Estimated by a model fitted to DFT

YRh$_{2}$(111)/Ni$_{2}$In$_{3}$(10$\bar{1}$0) was studied in surrogate r2SCAN+rVV10, where its work of separation equals 3.29 J/m².

ZrMo$_{2}$O$_{8}$(001)/InSb(110) was studied in surrogate r2SCAN+rVV10, where its work of separation equals 0.4 J/m².